Compound  Symmetry  Functional  Remark  Result
Hf4Co5Ge4Se3  P21/m  ML-r2SCAN  -  ΔEf -0.67 eV per atom
CdEr2S4 spinel  -  ML-r2SCAN  without LO-TO splitting  highest-frequency Γ mode without LO–TO splitting 335 cm⁻¹
Nb24YLa7O72  P1  ML-r2SCAN  -  electron effective mass 1.75 m0
TiN(001)/WO3(001) (monoclinic tungsten trioxide type) interface  -  ML-r2SCAN+rVV10  this method failed a lab check  work of separation W_sep 1.32 J/m2
UPr3N4  P2/c  ML-r2SCAN+rVV10  -  incompressibility 158 GPa
Cu9Cd3Be8O20  I-42m  ML-r2SCANh  -  ΔEf -1.67 eV per atom
C20H36N2O4  P-1  ML-r2SCAN+rVV10  -  predicted electronic band gap 4.04 eV
Pu4O9F3  R3  ML-r2SCAN  -  ΔEf -3.13 eV per atom